Crystal  Symmetry  System  Functional  Valence band maximum below the vacuum level [eV]
BePdW2O8  P42/m  (101) surface  ML-r²SCAN  7.19
LiAlSe2  I-42d  (101) surface  ML-r2SCAN+rVV10  5.63
NiVO3 (111)  Cmcm, #63  -  ML-r²SCAN  4.80
PbPtS2 (121)  P4_2/m, #84  -  ML-r²SCAN  5.07